These calculated values have been blurred a little, so none is exact

Task: estimate the approximate HSE06 result for Cu on Ga's site next to N on As's site in zinc-blende GaAs (F-43m).
Answer: E_bind ((Cu_Ga–N_As)× from Cu_Ga× + N_As×, positive = bound) 0.1 eV

Q: What does approximate HSE06 give for the Cl_Te–Ga_Cd pair in cadmium telluride (CdTe)?
A: The E_bind ((Cl_Te–Ga_Cd)× from Cl_Te• + Ga_Cd• + 2 e⁻, positive = bound) is 0.98 eV.

Q: What does approximate HSE06 give for the F_O–F_O pair in rutile (titanium dioxide) (remark: sensitive to the host's soft mode)?
A: The E_bind (neutral defects, positive = bound) is 0.49 eV.

Q: What does approximate HSE06 give for In on Ga's site next to Zn on Ga's site in β-Ga2O3 (C2/m)?
A: The E_bind (neutral defects, positive = bound) is -0.21 eV.

Task: estimate the approximate HSE06 result for the N_O–H_i pair in cubic yttrium oxide (remark: the host may rearrange around N_O–H_i(+5); N_O–H_i(+5) may not be converged).
Answer: E_bind ((N_O–H_i)••••• from N_O•••• + H_i•, positive = bound) -0.98 eV

Task: estimate the approximate HSE06 result for the Sr_La–Y_La pair in hexagonal lanthanum oxide (P-3m1, #164).
Answer: E_bind (EF = Ev + Eg/2, positive = bound) -0.14 eV

Q: What does approximate HSE06 give for the S_C–Sn_C pair in diamond (carbon) (remark: S_C–Sn_C(0) has rearranged away from the named sites; the host may rearrange around S_C–Sn_C(0); S_C–Sn_C(0) may not be converged)?
A: The E_bind (neutral defects, positive = bound) is 0.31 eV.

Task: estimate the approximate HSE06 result for the B_Si–La_Hf pair in hafnium silicate (HfSiO4) (I41/amd, #141).
Answer: E_bind (n-type limit, EF = Ec, positive = bound) -0.61 eV

Task: estimate the approximate HSE06 result for the O_F–V_Ca pair in calcium fluoride (CaF2) (Fm-3m, #225) (remark: the host may rearrange around O_F–v_Ca(-1); O_F–v_Ca can rearrange into a lower defect; the host may rearrange around O_F(+1)).
Answer: E_bind ((O_F–V_Ca)′ from O_F• + V_Ca′′, positive = bound) 2.19 eV

Task: estimate the approximate HSE06 result for the As_N–Li_Ga pair in gallium nitride (GaN) (remark: As_N–Li_Ga(+4) can rearrange into a lower defect; As_N–Li_Ga(+4) may not be converged; As_N–Li_Ga can rearrange into a lower defect; a lower state of As_N–Li_Ga(+4) may be missing).
Answer: E_bind ((As_N–Li_Ga)•••• from As_N• + Li_Ga• + 2 h⁺, positive = bound) 4.13 eV

Q: What does approximate HSE06 give for the O_Se–O_Se pair in 2H-tungsten diselenide?
A: The E_bind (neutral defects, positive = bound) is 0.32 eV.

Task: estimate the approximate HSE06 result for the Si_B–Si_B pair in cubic boron arsenide (F-43m, #216).
Answer: E_bind (neutral defects, positive = bound) 0.35 eV

Task: estimate the approximate HSE06 result for the Ca_Al–V_Al pair in aluminum nitride (AlN) (remark: the host may rearrange around Ca_Al–v_Al(-1); Ca_Al–v_Al can rearrange into a lower defect; v_Al can rearrange into a lower defect).
Answer: E_bind ((Ca_Al–V_Al)′ from Ca_Al′ + V_Al×, positive = bound) 0.35 eV

Task: estimate the approximate HSE06 result for the Te_P–V_Ga pair in gallium phosphide (GaP) (remark: v_Ga can rearrange into a lower defect).
Answer: E_bind (p-type limit, EF = Ev, positive = bound) 0.91 eV

Q: What does approximate HSE06 give for the Au_Si–N_Si pair in silicon (Si)?
A: The E_bind ((Au_Si–N_Si)′ from Au_Si′ + N_Si×, positive = bound) is 1.2 eV.

Task: estimate the approximate HSE06 result for the Si_Sb–Si_Sb pair in gallium antimonide (GaSb).
Answer: E_bind ((Si_Sb–Si_Sb)′′ from Si_Sb′ + Si_Sb′, positive = bound) -0.17 eV

Task: estimate the approximate HSE06 result for the Sr_La–V_La pair in rhombohedral perovskite lanthanum aluminate (remark: Sr_La–v_La(+1) has rearranged away from the named sites; the host may rearrange around Sr_La–v_La(+1); a lower state of Sr_La–v_La(+1) may be missing).
Answer: E_bind (p-type limit, EF = Ev, positive = bound) 0.88 eV

Task: estimate the approximate HSE06 result for Si on N's site next to a vacancy of N in beta-Si3N4 (P63/m).
Answer: E_bind ((Si_N–V_N)• from Si_N• + V_N×, positive = bound) 1.6 eV

Q: What does approximate HSE06 give for the N_Ge–Sb_Ge pair in germanium (Ge)?
A: The E_bind (neutral defects, positive = bound) is 1.68 eV.

Q: What does approximate HSE06 give for Sb on Sn's site next to a vacancy of Sn in rutile SnO2 (P42/mnm) (remark: the host may rearrange around Sb_Sn–v_Sn(0); Sb_Sn–v_Sn can rearrange into a lower defect; the host may rearrange around v_Sn(-1); v_Sn can rearrange into a lower defect)?
A: The E_bind ((Sb_Sn–V_Sn)× from Sb_Sn• + V_Sn′, positive = bound) is 1.18 eV.

Task: estimate the approximate HSE06 result for the Zr_Al–H_i pair in sapphire (alumina).
Answer: E_bind ((Zr_Al–H_i)•• from Zr_Al• + H_i•, positive = bound) -0.44 eV

Q: What does approximate HSE06 give for the Ga_Si–O_i pair in 4H-silicon carbide?
A: The E_bind ((Ga_Si–O_i)′ from Ga_Si′ + O_i×, positive = bound) is 0.14 eV.

Q: What does approximate HSE06 give for the Ge_Zr–La_Zr pair in monoclinic zirconia (remark: the host may rearrange around La_Zr(+1))?
A: The E_bind ((Ge_Zr–La_Zr)•• from Ge_Zr• + La_Zr•, positive = bound) is 0.81 eV.

Q: What does approximate HSE06 give for Mg on Hf's site next to Si on Hf's site in HfZrO4 (Pc) (an ordered alloy) (remark: some electrons of Mg_Hf–Si_Hf(-4) may be the host's own; Mg_Hf–Si_Hf(-4) may not be converged; some electrons of Si_Hf(-2) may be the host's own)?
A: The E_bind (n-type limit, EF = Ec, positive = bound) is -0.07 eV.